Estimates for ideal, clean interfaces

With ML-predicted r2SCAN+rVV10, we obtain for an orthorhombic ScSi(111)/bcc Nb(100) junction a separation work of 3.23 J/m².
Calculations on a β-W(110)/trigonal Ti3O(10-11) junction with ML-predicted r2SCAN+rVV10 yield a separation work of 4.82 J/m².